At the ML-r2SCAN+rVV10 level, the (001) surface of RhSbS3 (P2/m) shows an E_vac − E_VBM of 5.31 eV. At the ML-r2SCAN+rVV10 level, the trigonal NaAgHfF6(10-12) surface (P-31c, no. 163) shows an E_vac − E_VBM of 6.77 eV. According to ML-DFT-r2SCAN, the rhombohedral K2NaLi3Tl3F15(01-18) surface (R-3m, no. 166) has an E_vac − E_VBM of 8.38 eV. According to ML-r2SCAN+rVV10, the tetragonal K2CdO2(110) surface (I4/mmm, no. 139) has an E_vac − E_VBM of 4.03 eV. According to ML-DFT-r2SCAN, the monoclinic Tl2VSe3(11-1) surface (C2/m, no. 12) has an E_vac − E_VBM of 4.62 eV. At the ML-DFT-r2SCAN level, the (110) surface of GdYAg2Se4 (Cmm2) shows an E_vac − E_VBM of 5.38 eV. At the ML-r2SCAN+rVV10 level, the triclinic Ba2InTe4(001) surface (P-1, no. 2) shows an E_vac − E_VBM of 4.33 eV. According to ML-r2SCAN+rVV10, the tetragonal AgMn2InSe4(101) surface (I-4, no. 82) has an E_vac − E_VBM of 5.74 eV. According to ML-DFT-r2SCAN, the orthorhombic SrGaAlS4(012) surface (Fddd, no. 70) has an E_vac − E_VBM of 6.10 eV. According to ML-DFT-r2SCAN, the cubic diindium trioxide(111) surface (Ia-3, no. 206) has an E_vac − E_VBM of 6.46 eV. At the ML-r2SCAN+rVV10 level, the rhombohedral lead metagermanate(0001) surface (R-3, no. 148) shows an E_vac − E_VBM of 5.07 eV. According to ML-r2SCAN+rVV10, the (100) surface of Ag3AsS4 (C2) has an E_vac − E_VBM of 5.70 eV. According to ML-DFT-r2SCAN, the (110) surface of KB3N2H12 (Cmcm) has an E_vac − E_VBM of 6.70 eV. At the ML-DFT-r2SCAN level, the monoclinic Zr2GeO6(10-2) surface (P2_1/c, no. 14) shows an E_vac − E_VBM of 7.35 eV. At the ML-r2SCAN+U level, the orthorhombic Ni2InAlO5(001) surface (Pmma, no. 51) shows an E_vac − E_VBM of 6.05 eV. According to ML-DFT-r2SCAN, the rhombohedral dialuminum triselenide(0001) surface (R3m, no. 160) has an E_vac − E_VBM of 5.94 eV.